Formula, Space group, Case, Functional, Remark, Result
(0001)-oriented Ta₄Pt₄C₃ surface, "P-3m1, No. 164", -, ML-r2SCAN, -, surface energy 1.2 J/m²
Sc2HfN3, I4/mmm, (110) surface, ML-r2SCAN+rVV10, -, surface energy 1.7 J/m²
trigonal HfTe₂(0001)/stannite-type Ag₂ZnSnS₄(001) Schottky contact, -, -, ML-r2SCAN+rVV10 with HSE06 band edges, this method failed a lab check, Schottky barrier Φ_n 0.9 eV
In0.0625Al0.6875Ga0.25Sb/AlAs0.0625Sb0.9375 on GaSb(001), -, -, ML-HSE06 + SOC, this method failed a lab check, conduction band step from In₀.₀₆₂₅Al₀.₆₈₇₅Ga₀.₂₅Sb to AlAs₀.₀₆₂₅Sb₀.₉₃₇₅ 0.0 eV
Li₂SiN₂, "I4/mmm, No. 139", H at an interstitial site (Hᵢ), ML-HSE06, further charges may be stable, charge-state transition level (0/+) referenced to the VBM 3.0 eV
Cr(110) on Sn-ended SrSnO3(010) (orthorhombic perovskite structure), -, -, ML-r2SCAN+rVV10, this method failed a lab check, interfacial work of separation 3.0 J/m²
barium monosilicide, "Pnma, No. 62", "Si–Ba antisite pair, charge: 0", ML-r2SCAN, -, formation energy of a close antisite pair 4.6 eV
(10-1)-oriented Pd₄TmAl surface, "P2/m, No. 10", -, ML-RPBE, -, RPBE-calculated adsorption energy E_ads for CO -1.1 eV
(100)-oriented NaCa₃O₃F surface, "I-43m, No. 217", -, ML-PBEsol, -, IP 4.0 eV
HfAu₂, "R3m, No. 160", -, ML-HSE06+D3, -, formation energy -0.5 eV/atom
"amorphous Te-Se-Sb (44 at.% Se and 10 at.% Sb, balance Te)", -, -, ML-r2SCAN+rVV10, a learned potential made the glass, elastic modulus 18 GPa
VPt3, P63/mmc, -, ML-PBEsol + SOC, -, ρ(300 K) 45 μΩ·cm
Rb₂K₄Zn₂O₅, "I4₁/amd, No. 141", -, ML-r2SCAN, -, conduction-band effective mass 0.5 m_0
(213)-oriented CoIr₂Pt₁₂Rh₁₂ surface, "P4₂/mmc, No. 131", -, ML-r2SCAN, -, surface energy 2.2 J/m²
(111)-oriented Rb₃Bi surface, "Fm-3m, No. 225", -, ML-r2SCAN, -, surface energy 0.2 J/m²
MgSb2O4, P42/mbc, "Li on Mg's site, in the growth that favours it most", ML-r2SCAN with HSE06 band edges, further charges may be stable, defect formation enthalpy with the Fermi energy at midgap 0.8 eV
MnCu₂Ag₈GeF₁₈, "P-1, No. 2", temp. 300 K, ML-r2SCAN+U, -, lattice thermal conductivity κ_l in the absence of isotopic disorder 0.6 W m-1 K-1
a-Mg₀.₇Hf₀.₃O₁.₃ in contact with Si, -, -, ML-r2SCAN with hybrid band edges, a learned potential made the glass; this method failed a lab check, "conduction band offset (CBO, Mg₀.₇Hf₀.₃O₁.₃ minus Si) 1.6 eV"
Na₂Tl₂OBr₂, "I4/mmm, No. 139", temp. 300 K, ML-r2SCAN+rVV10, -, lattice thermal conductivity κ_l in the absence of isotopic disorder 1.0 W m-1 K-1
Co(0001) on TaSi₂(0001), -, -, ML-r2SCAN+rVV10, this method failed a lab check, interfacial work of separation 4.7 J/m²
Ba₂Ta₂O₇, "Cmcm, No. 63", "Ba–Ta antisite pair, charge: 0", ML-r2SCAN, -, formation energy of a close antisite pair 5.0 eV
amorphous Sb16Ti57S27, -, -, ML-r2SCAN+rVV10, a learned potential made the glass, elastic modulus 103 GPa
Cr₂Pd₂Pt, "P4/mmm, No. 123", -, ML-r2SCAN, -, bulk elastic modulus 171 GPa
Ca₆As₂Se₃, "C2/m, No. 12", -, ML-HSE06 with spin-orbit coupling, -, estimated band gap 1.4 eV
Na₃Fe(CO)₆, "P2₁/c, No. 14", -, ML-r2SCAN, -, static k value 6.1
ML Bi₂Se₃ in contact with Fe(110), -, -, ML-r2SCAN+rVV10, -, ideal work of separation (unrelaxed) 3.6 J/m²
(100)-oriented Hf₆Nb₃TlVMoO₂₄ surface, "Pmm2, No. 25", from the bulk band edges, ML-HSE06, -, IP 5.8 eV
solid solution of palladium in titanium at a temperature of 800 K, -, -, ML-r2SCAN, -, ΔG_seg (bulk → GB) -0.3 eV
Ru₂SbAs₃, "Pm, No. 6", -, ML-r2SCAN, -, effective mass of holes 0.5 m_0
ML WSSe (Se side down) in contact with RhTe₂, -, -, ML-r2SCAN+rVV10 with HSE06 band edges, this method failed a lab check, Schottky barrier Φ_n 1.5 eV
Y₂ScBi₃Se₉, "P2₁/c, No. 14", -, ML-HSE06, -, estimated band gap 1.8 eV
Sr24In2SiGe6, Imm2, -, ML-r2SCAN, -, estimated band gap 0.0 eV